Rough figures, taken from calculations and perturbed at random.

Question: For PbZrO3/KTaO3 on a (001) La0.5Bi0.5Sc0.75In0.25O3 substrate, what is the band offset VBM(PbZrO3) − VBM(KTaO3) in approximate dielectric-dependent hybrid + SOC? Answer: 1.00 eV.
The approximate HSE06 + SOC result for the band offset VBM(AlAs0.4375P0.5625) − VBM(In0.375Ga0.625P) of AlP0.5625As0.4375/Ga0.625In0.375P on a (001) GaAs substrate is -0.46 eV.
The band offset VBM(AlAs0.9375P0.0625) − VBM(Al0.5Ga0.5As) for AlP0.0625As0.9375/Ga0.5Al0.5As on a (001) GaAs substrate, according to approximate HSE06 + SOC, is -0.43 eV.
With the approximate HSE06 + SOC functional, the band offset VBM(Zn0.6875Mg0.3125Se0.0625Te0.9375) − VBM(Hg0.1875Mg0.8125Se0.875Te0.125) for Zn0.6875Mg0.3125Se0.0625Te0.9375/Hg0.1875Mg0.8125Se0.875Te0.125 on a (110) GaSb substrate works out to 0.96 eV.
For reference, the approximate dielectric-dependent hybrid + SOC band offset VBM(KTaO3) − VBM(PbHf0.75Sn0.25O3) for KTaO3/PbHf0.75Sn0.25O3 on PbHf0.75Sn0.25O3(001) is about -0.48 eV.
Applied to In0.4375Ga0.5625P/GaAs on Al0.0625Ga0.9375As(001), approximate HSE06 + SOC gives the band offset VBM(In0.4375Ga0.5625P) − VBM(GaAs) as about -0.2 eV.
Within the approximate HSE06 + SOC approximation, the band offset VBM(Si0.0625Ge0.9375) − VBM(Si) for Si0.0625Ge0.9375/Si on Si(110) takes the value about 1.04 eV.
For BiScO3/SrTiO3 on a (001) NdScO3 substrate, the band offset VBM(BiScO3) − VBM(SrTiO3) at the approximate dielectric-dependent hybrid + SOC level of theory is 0.38 eV.
Approximate HSE06 + SOC band offset VBM(InAs) − VBM(GaAs0.1875Sb0.8125) for InAs/GaSb0.8125As0.1875 on a (001) InAs substrate: about -0.5 eV.
In approximate HSE06 + SOC, the band offset VBM(Mg0.375Zn0.625O) − VBM(Mg0.1875Zn0.8125O) associated with Zn0.625Mg0.375O/Zn0.8125Mg0.1875O on a (0001) ZnO substrate (remark: this method failed a lab check: barrier for holes) is -0.20 eV.
We report the approximate dielectric-dependent hybrid + SOC band offset VBM(Ba0.5Pb0.5Ti0.5Ge0.5O3) − VBM(BaSn0.5Ge0.5O3) for Ba0.5Pb0.5Ti0.5Ge0.5O3/BaGe0.5Sn0.5O3 on a (001) BaSn0.5Ge0.5O3 substrate as about 0.83 eV.
The band offset VBM(ZnS0.625Se0.375) − VBM(MgS) that approximate HSE06 + SOC assigns to ZnS0.625Se0.375/MgS on ZnS0.375Se0.625(001) is 1.5 eV.
Method: approximate HSE06 + SOC; property: band offset VBM(Si0.8125Ge0.1875) − VBM(Ge); structure: Ge0.1875Si0.8125/Ge on a (001) Si0.5Ge0.5 substrate; value: about -0.71 eV.
Here the band offset VBM(GaAs0.5625P0.4375) − VBM(In0.3125Al0.375Ga0.3125As) for GaP0.4375As0.5625/In0.3125Al0.375Ga0.3125As on a (110) GaAs substrate is given by approximate HSE06 + SOC as about -0.30 eV.
In the approximate HSE06 + SOC description of CdTe/Cd0.6875Mg0.3125Te on CdTe(001), the band offset VBM(CdTe) − VBM(Cd0.6875Mg0.3125Te) is 0.25 eV.
Modelling Ga0.625Al0.375As/In0.125Al0.125Ga0.75As0.8125P0.1875 on a (001) GaAs substrate with approximate HSE06 + SOC, one finds that the band offset VBM(Al0.375Ga0.625As) − VBM(In0.125Al0.125Ga0.75As0.8125P0.1875) is about 0.17 eV.
We report the approximate HSE06 + SOC band offset VBM(AlP0.0625Sb0.9375) − VBM(InAs0.125P0.5625Sb0.3125) for AlSb0.9375P0.0625/InAs0.125P0.5625Sb0.3125 on a (001) GaSb substrate as -0.2 eV.
